These calculated values have been blurred a little, so none is exact.

Next is C2/m CuNbO3(110) on P212121 Rb2S5(001), where approximate r2SCAN+rVV10 puts the W_sep at 0.60 J/m2.
If you need the W_sep for Ibam Ba₂ZnBi₂(010) with a Fm3̄m PbTe(100) overlayer, approximate r2SCAN+rVV10 gives about 0.55 J/m2.
Approximate r2SCAN+rVV10 | F4̄3m AlP(110) with a P6₃/mmc Ti₂GaC(0001) overlayer (remark: this method failed a lab check: work of separation) | W_sep | 3.2 J/m2
For the W_sep for R-3 NiTiO3(0001) on Fm-3m PbSe(111), the approximate r2SCAN+rVV10 value is 1.30 J/m2.
Estimated W_sep for Pbcm CaNb2O4(010) on P42/mnm MnF2(101) (approximate r2SCAN+rVV10): 1.0 J/m2.
We consider I4₁/amd LuVO₄(110) with a P4/nmm InBi(001) overlayer (remark: this method failed a lab check: work of separation), for which the approximate r2SCAN+rVV10 W_sep is 0.32 J/m2.
For reference, the approximate r2SCAN+rVV10 W_sep for Ni(111) on top of LaOCl(001) (remark: this method failed a lab check: a work of adhesion's change between two substrates) is 0.28 J/m2.
Going by approximate r2SCAN+rVV10, the W_sep for P6₃/mmc Mg(0001) with a P6/mmm YSi₂(101̄1) overlayer should be 1.14 J/m2.
Based on approximate r2SCAN+rVV10, the W_sep for In(101) on top of VB(111) is estimated at 2.2 J/m2.
Question: For F4̄3m SiC(110) with a Pm3̄m HoHg(110) overlayer (remark: this method failed a lab check: work of separation), what is the W_sep in approximate r2SCAN+rVV10? Answer: about 3.3 J/m2.
For C2/m Ni₃Sn₄(100) with a R3̄c Zr₃O(101̄1) overlayer, approximate r2SCAN+rVV10 gives the W_sep as about 2.9 J/m2.
For the W_sep of Im3̄m V(100) with a C2/m CuAl(001) overlayer, approximate r2SCAN+rVV10 yields 3.5 J/m2.
The approximate r2SCAN+rVV10 result for the W_sep of Ga(010) on top of baddeleyite-type ZrO₂(1̄11) (remark: this method failed a lab check: a work of adhesion's change between two substrates) is 0.5 J/m2.
Our approximate r2SCAN+rVV10 estimate of the W_sep for P6̄m2 ZrTe(101̄1) with a P6₃/mmc Cr₂AlC(0001) overlayer is 3.95 J/m2.
The W_sep obtained with approximate r2SCAN+rVV10 for Fm-3m Au(110) on Pnma Bi2S3(100) (remark: this method failed a lab check: work of separation) is 0.99 J/m2.
For a system consisting of P4/nmm LaSF(001) with a P4̄3m Cu₃TaTe₄(100) overlayer, the approximate r2SCAN+rVV10 W_sep is about 1.34 J/m2.
Approximate r2SCAN+rVV10 | Sn(100) on top of LaInO₃(100) (remark: this method failed a lab check: a work of adhesion's change between two substrates) | W_sep | 0.59 J/m2
